Estimates, from a fitted model

Each compound, then its ML-estimated work function [eV]
Rh0.03Ir0.97Si (space group Pnma) is 5.09
FeCoO2 is 4.51
Mg2Sn0.69Si0.31 (space group Fm-3m) is 4.22
SrAs6 is 4.23
chromium(II,III) oxide (Cr3O4) is 4.79
Cr0.46Te0.54 is 5.17
TlBi0.43Sb0.57Te2 is 4.76
Ga2Br3 is 4.94
PMnClF3 is 5.22
Fe6Cu3Te2P2O21 is 5.71
CeB5.89Te0.31 is 2.87
Sc6PS5 is 3.23
Mg2O is 3.55
ordered TiSi0.5Ge0.5 is 4.18
GdTeBr is 4.40
Sr2MnAs2 is 3.01
KScMn6Si3S20 is 5.08
Li0.13Ag0.87AlSe2 is 5.15
Cr0.01Fe1.99O3 (space group R-3c) is 5.18
La0.68Sr0.32MnO3 is 4.69
Na0.33Ag0.67AlSe2 is 5.03
Nb2SnTe4 is 4.49
ZrS0.33Se1.67 is 5.30
La0.81Ca0.19Ga6 is 4.02